Machine-learning estimates, not calculations

CsPbF3(110) [Pm-3m] on top of AgCuS(010) [Cmcm] | estimated r2SCAN+rVV10 | interfacial work of separation: 0.5 J m⁻²